ML-DFT (r2SCAN) gives rhombohedral ordered Nb₀.₇₅Ta₀.₂₅Ru [R3̄m] a net magnetic moment μ of 0.006 μB/atom.